At the ML-DFT-PBEsol level, SrIn₄ThN₆ (space group Cm) shows a static dielectric constant of 20.4. According to ML-DFT (r2SCAN), Ba4Mg3H14 (space group P-62m) has a static dielectric constant of 12.3.